Surrogate-model predictions for known or invented materials (not simulated directly)

Ga4IrPt in Cmc21 by ML-DFT (r2SCAN) → shear wave velocity 2.07 km s⁻¹